For HgSi, the room-temperature ML-estimated volume per atom is 20 Å³.
P8O has an ML-estimated volume per atom of 20.5 Å³ per atom.
The ML-estimated volume per atom of Sr8In4Cu3B5 (strontium indium copper boride) [Immm] is 24.2 Å^3 at ambient temperature.
CaNi4Ga intermetallic exhibits an ML-estimated volume per atom of 13.88 Å³.